Estimates, from a fitted model

# ML-estimated bandgap [eV]; ML-estimated bulk modulus [GPa]; ML-estimated static dielectric constant; ML-estimated thermal conductivity [W/(m K)]
Ga6P (gallium phosphide): 0.94 59 22.9 17
InOsS (indium osmium sulfide): 0.75 123 21.0 6.6
AgAl0.3Ga0.7Te2 (silver aluminum gallium telluride): 1.55 42.1 10.5 0.9
Ir0.1675Cr0.5025Se2 (iridium chromium selenide): 0.58 39.6 12.7 1.9
CoGdSCl2: 2.03 44.1 10.8 1.6
Ni0.03Au0.97Se (nickel gold selenide): 0.76 35.1 17.0 1.4
CsPSe2: 2.05 13.0 8.8 0.9
In2Ag2GeTe6: 0.86 29.1 13.7 0.64
Cu1.44Ni0.56O (copper nickel oxide): 1.92 116 9.6 4.1
Bi2S0.09Se2.91: 0.48 39.7 93 0.9
Cs2TeO3: 4.09 19.9 7.4 0.9
Cs2Sn0.92Ga0.08I5.97 (cesium tin gallium iodide): 1.19 10.4 8.1 0.40
In0.9Al0.1Sb2Se4Br: 1.36 27.6 49.9 0.58
strontium nitride hydride: 1.88 48.5 15.6 2.7
LiGa0.7In0.3Te2 (lithium gallium indium telluride): 1.82 30.0 9.6 2.5
Cs2ReI6 (cesium rhenium iodide): 1.54 11.8 7.3 0.55